At the ML-r²SCAN+rVV10 level, Li₂AgSbSe₄ (space group I4̄2m, no. 121) shows a conduction-band density-of-states effective mass of 0.49 m_e.

At the ML-r2SCAN meta-GGA level, Lu₃CuSb₄Au₂ (space group I4̄3d, no. 220) (300 K) shows a median group velocity v_g of the heat carriers of 1.71 km/s.